At the ML-DFT (r2SCAN) level, AlPd$_3$(011) (Pmmn) shows a work function φ of 4.68 eV. At the ML-r2SCAN+rVV10 level, RbKTe(211) (P4/nmm) shows a surface energy σ of 0.30 J/m^2.